ML estimates for known or invented materials

Calculations on Ta3B2As (P63/mmc) with ML-DFT-r2SCAN yield a width of hyperbolic range of 0.000 eV.
With ML-DFT-r2SCAN, we obtain for Nb₄CrMn (#123) a Young's modulus of 181 GPa.